Estimates for ideal, clean interfaces

trigonal CaMg2As2(0001) grown on hexagonal BN(0001) was studied in estimated r2SCAN+rVV10, where its interface separation energy equals 0.35 J m-2.

Within estimated r2SCAN+rVV10, tetragonal Ca2ZnN2(001) grown on zinc-blende BeTe(100) is found to have an interface separation energy of 1.59 J m-2.

tetragonal Ta2B(001) grown on orthorhombic Bi2TeO5(100) was studied in estimated r2SCAN+rVV10 (remark: this method failed a lab check: work of separation), where its interface separation energy equals 2.67 J m-2.

rhombohedral PdCoO2(01-15) grown on rhombohedral TlBiS2(0001) was studied in estimated r2SCAN+rVV10 (remark: this method failed a lab check: work of separation), where its interface separation energy equals 1.04 J m-2.

Within estimated r2SCAN+rVV10, orthorhombic Cu2SnTe3(010) grown on cubic RbCaF3(110) (remark: this method failed a lab check: work of separation) is found to have an interface separation energy of 0.52 J m-2.

Within estimated r2SCAN+rVV10, trigonal Co2AlSi2(0001) grown on cubic BP(111)B (remark: this method failed a lab check: work of separation) is found to have an interface separation energy of 2.66 J m-2.

Pm-3m FeNi3(111) on P63/mmc Co(0001) was studied in estimated r2SCAN+rVV10, where its interface separation energy equals 5.23 J m-2.

Cmcm SrSn(001) on P63/mmc BN(0001) was studied in estimated r2SCAN+rVV10 (remark: this method failed a lab check: work of separation), where its interface separation energy equals 0.28 J m-2.

Within estimated r2SCAN+rVV10, rhombohedral Sb(0001) grown on hexagonal SrCuAs(0001) (remark: this method failed a lab check: work of separation) is found to have an interface separation energy of 0.78 J m-2.

hexagonal NbN(10-11) grown on orthorhombic AgCu2PS4(010) was studied in estimated r2SCAN+rVV10 (remark: this method failed a lab check: work of separation), where its interface separation energy equals 2.43 J m-2.

Within estimated r2SCAN+rVV10, monoclinic Nb2O5(100) grown on rhombohedral NaBiO3(0001) is found to have an interface separation energy of 0.38 J m-2.

Within estimated r2SCAN+rVV10, perovskite CaSnO3(010) grown on tetragonal KN3(112) is found to have an interface separation energy of 0.87 J m-2.

trigonal Ti2O(0001) grown on hexagonal Zr(0001) was studied in estimated r2SCAN+rVV10, where its interface separation energy equals 4.05 J m-2.

L12 NbIr3(100) grown on trigonal CaI2(0001) was studied in estimated r2SCAN+rVV10 (remark: this method failed a lab check: work of separation), where its interface separation energy equals 0.53 J m-2.

Within estimated r2SCAN+rVV10, perovskite LaLuO3(001) grown on cubic ScNiSb(110) is found to have an interface separation energy of 2.08 J m-2.

Ag(001)/NiGe(210) was studied in estimated r2SCAN+rVV10 (remark: this method has passed no lab check, and failed one on pairs that react), where its work of interfacial separation per unit area equals 1.88 J m-2.